# Output of a DFT surrogate for possibly hypothetical materials

K$_3$Ta$_4$O$_{12}$ (potassium tantalum oxide) (Ibam) | ML-DFT-r2SCAN | color coordinate L* 37.6
ZnCu$_3$Sn$_2$ intermetallic (P6/mmm) | ML-DFT-r2SCAN | color coordinate L* 88.9
Ca$_2$MgPt$_2$ intermetallic (C2/c) | ML-DFT-r2SCAN | color coordinate L* 75.8
Ta$_2$Se$_3$ (tantalum selenide) (P2$_1$/m) | ML-DFT-r2SCAN | color coordinate L* 65.6
Sr$_2$InNi$_2$ intermetallic (P4/mbm) | ML-DFT-r2SCAN | color coordinate L* 80.8
HfVCrMn intermetallic (F-43m) | ML-DFT-r2SCAN | color coordinate L* 74.0
Nb2Ni9Ag (P4/mmm) | ML-DFT-r2SCAN | color coordinate L* 84.5
LaRuPd$_2$Si$_4$ (lanthanum ruthenium palladium silicide) (R-3m) | ML-DFT-r2SCAN | color coordinate L* 73.5
Mg$_2$Fe$_8$Co$_5$Si$_3$ (magnesium iron cobalt silicide) (P-3m1) | ML-DFT-r2SCAN | color coordinate L* 78.2
In3Ga2Ni9Sn4 (R-3m) | ML-DFT-r2SCAN | color coordinate L* 76.2
Ti$_6$RhGa$_2$ intermetallic (P-62m) | ML-DFT-r2SCAN | color coordinate L* 77.1
Ba2Mg8ScZn3In (P31m) | ML-DFT-r2SCAN | color coordinate L* 84.6
LaGaSb2 (C2221) | ML-r²SCAN+rVV10 | color coordinate L* 75.1
Zr$_2$Co$_5$Al intermetallic (Pbam) | ML-DFT-r2SCAN | color coordinate L* 80.4
Y$_2$RhPtIn$_4$ intermetallic (Amm2) | ML-DFT-r2SCAN | color coordinate L* 76.6
Ca2Cu3GaMg4 (R3) | ML-DFT-r2SCAN | color coordinate L* 89.5
titanium carbide (TiC) (Fm-3m) | ML-DFT-r2SCAN | color coordinate L* 74.1
SrIr$_4$Y$_4$ intermetallic (P4$_2$/n) | ML-DFT-r2SCAN | color coordinate L* 75.9
Ag$_4$Au$_3$Co intermetallic (C2/m) | ML-DFT-r2SCAN | color coordinate L* 87.9
Al$_{21}$Ir$_{24}$Mg$_7$Zn$_8$Zr$_2$ (P4/mbm) | ML-DFT-r2SCAN | color coordinate L* 76.8
ZnSn$_2$Sb (zinc tin antimonide) (I-42d) | ML-DFT-r2SCAN | color coordinate L* 64.5
SrMgSi2Ga (I-4m2) | ML-DFT-r2SCAN | color coordinate L* 75.8
CuHf$_4$Te$_8$ (copper hafnium telluride) (F-43m) | ML-r²SCAN+rVV10 | color coordinate L* 66.7
Sr3MnGa2 (Cmmm) | ML-DFT-r2SCAN | color coordinate L* 79.6